Estimates for ideal, clean interfaces

compound & theory & remark & work of separation [J m-2] \\
\hline
Tl(0001) coating on ReB2(10−10) & ML-r²SCAN+rVV10 & this method has passed no lab check, and failed one on pairs that react & 2.08 \\
Pnnm RuAs2(010) on R-3m KDyS2(0001) & ML-r²SCAN+rVV10 & - & 0.24 \\
F-43m YPtSb(100) covered by Pm-3m LaPd3(100) & ML-r²SCAN+rVV10 & this method failed a lab check: work of separation & 2.61 \\
R-3m KLuS2(10-14) covered by Pm-3m KMgF3(110) & ML-r²SCAN+rVV10 & - & 0.74 \\
P6_3/m Ba4Ta2O9(0001) covered by P6_3/mmc MoTe2(0001) & ML-r²SCAN+rVV10 & - & 0.27 \\
P-43m Cu3TaSe4(110) covered by Pa-3 SrN2O6(110) & ML-r²SCAN+rVV10 & - & 0.56 \\
Ccce AuSn4(010) on I4/mcm RbN3(001) & ML-r²SCAN+rVV10 & this method failed a lab check: work of separation & 0.45 \\
P21/m Nb2Se3(10-1) on P6222 TaGe2(10-10) & ML-r²SCAN+rVV10 & - & 1.44 \\
Fd-3m Si(111) covered by Fm-3m Ir2P(111) & ML-r²SCAN+rVV10 & this method failed a lab check: work of separation & 3.51 \\
Fm-3m LaSb(100) on P212121 Ag2GeO3(001) & ML-r²SCAN+rVV10 & this method failed a lab check: work of separation & 1.83 \\
Pm-3m ScRh3(100) covered by Fm-3m Au(111) & ML-r²SCAN+rVV10 & - & 3.2 \\
Cmcm VB(111) covered by R32 Ni3Se2(10-11) & ML-r²SCAN+rVV10 & - & 2.4 \\
Rh(001) coating on TaSi2(10−11) & ML-r²SCAN+rVV10 & this method has passed no lab check, and failed one on pairs that react & 5.09 \\
P-3m1 HfS2(0001) covered by P6/mmm ZrB2(10-11) & ML-r²SCAN+rVV10 & this method failed a lab check: work of separation & 0.79 \\
Ir(111) coating on C54-type TiSi2(111) & ML-r²SCAN+rVV10 & this method has passed no lab check, and failed one on pairs that react & 4.18 \\
Pnnm Ti2Se(100) covered by Pnma Co2Si(100) & ML-r²SCAN+rVV10 & - & 4.43 \\